Output of a DFT surrogate for materials that may not exist.

[ML-r²SCAN] Mn3CAs (Cmcm): plasma frequency = 2.22 eV
[ML-r²SCAN] tetragonal PdZn₄Zr₅ (P4/mmm, tetragonal): plasma frequency = 2.51 eV